Rough figures, taken from calculations and perturbed at random

With approximate HSE06 hybrid DFT, we obtain for N on B's site next to N on B's site in h-BN [P63/mmc] a transition level above valence band (+2/+1) of 0.9 eV.